A fitted model's guesses for known or invented materials

* rhombohedral Mg<sub>8</sub>Mn<sub>2</sub>Zn<sub>3</sub>Se<sub>12</sub>O in R3m: ML-r²SCAN maximum energy harvesting figure of merit 0.62 GPa
* tetragonal La<sub>2</sub>Cu<sub>2</sub>O<sub>2</sub>TeS in P4mm: ML-r²SCAN maximum energy harvesting figure of merit 0.05 GPa
* Mg3Lu6O11F2 in P21: ML-r²SCAN maximum energy harvesting figure of merit 0.65 GPa
* monoclinic Sc<sub>11</sub>Y<sub>5</sub>O<sub>24</sub> in C2: ML-r²SCAN maximum energy harvesting figure of merit 0.00 GPa
* BaTe4PbO15 in P-6c2: ML-r²SCAN maximum energy harvesting figure of merit 0.44 GPa
* tetragonal Ti<sub>3</sub>Pd<sub>4</sub>Bi<sub>2</sub>Sb<sub>2</sub> in I-42m: ML-r²SCAN maximum energy harvesting figure of merit 0.30 GPa
* hexagonal La<sub>3</sub>CuSnS<sub>7</sub> in P6<sub>3</sub>: ML-r²SCAN maximum energy harvesting figure of merit 10.16 GPa
* tetragonal Ra<sub>2</sub>Sr<sub>2</sub>PrTi<sub>4</sub>AsO<sub>15</sub> in P-4: ML-r²SCAN maximum energy harvesting figure of merit 5.99 GPa
* Y7ScAl6O21 in R3: ML-r²SCAN maximum energy harvesting figure of merit 4.48 GPa
* orthorhombic BaSnN<sub>2</sub> in Cmm2: ML-r²SCAN maximum energy harvesting figure of merit 11.56 GPa
* hexagonal AlTa<sub>3</sub>O<sub>9</sub> in P6<sub>3</sub>mc: ML-r²SCAN maximum energy harvesting figure of merit 1.71 GPa
* tetragonal MgBeO<sub>2</sub> in I-42d: ML-r²SCAN maximum energy harvesting figure of merit 15.33 GPa
* cubic RhAsS in P2<sub>1</sub>3: ML-r²SCAN maximum energy harvesting figure of merit 0.20 GPa
* ScB3N4 in Cm: ML-r²SCAN maximum energy harvesting figure of merit 19.37 GPa
* hexagonal NaSb<sub>3</sub>F<sub>10</sub> in P6<sub>3</sub>: ML-r²SCAN maximum energy harvesting figure of merit 0.28 GPa
* tetragonal BaZn<sub>2</sub>Si<sub>2</sub>O<sub>7</sub> in P-42<sub>1</sub>m: ML-r²SCAN maximum energy harvesting figure of merit 0.49 GPa